# ML estimates for known or invented materials (not simulated directly)

Compound & Functional & Remark & Electron barrier [eV] \\
\hline
N-terminated diamond(001) with a MnNi3 overlayer & ML-r²SCAN with HSE06 band edges & this method failed a lab check & 3.20 \\